# Predictions of a model fitted to DFT for known or invented materials

Q: What does ML-r2SCAN+rVV10 give for LaBi3O6 in Ia-3?
A: The hole effective mass is 2.79 m0.

Task: estimate the ML-r2SCAN with HSE06's shift result for Ge$_{18}$Si$_{52}$Te$_{30}$ glass (remark: a learned potential made the glass; this method failed a lab check).
Answer: predicted optical band gap E$_{g}$ from the Tauc plot 0.82 eV

Task: estimate the ML-r²SCAN result for Sr6SnIr2O12 in C2/m.
Answer: predicted VBM–CBM gap 0.00 eV

Q: What does ML-r²SCAN give for Ti$_{4}$Y$_{3}$LuO$_{14}$ in #15?
A: The predicted VBM–CBM gap is 3.31 eV.

Task: estimate the ML-r2SCAN+rVV10 result for K(110) on MoN(0001) (δ-MoN structure) (remark: this method failed a lab check).
Answer: work of separation W$_{sep}$ 1.45 J m-2

Task: estimate the ML-r2SCAN with HSE06 band edges result for nitrogen replacing sulfur in iridium disulfide in #62 (growth conditions most conducive to defect formation) (remark: further charges may be stable).
Answer: formation energy with the Fermi level at midgap 2.90 eV

Task: estimate the ML-HSE06+SOC result for In0.125Al0.5625Ga0.3125N/Al0.125Ga0.875N on GaN(0001) (remark: this method failed a lab check).
Answer: conduction band lineup (Al$_{0.125}$Ga$_{0.875}$N measured from In$_{0.125}$Al$_{0.5625}$Ga$_{0.3125}$N) -0.11 eV

Task: estimate the ML-r2SCAN+rVV10 result for the (101) surface of NaTi5PSe2O4 in Pmma.
Answer: surface energy 0.97 J m-2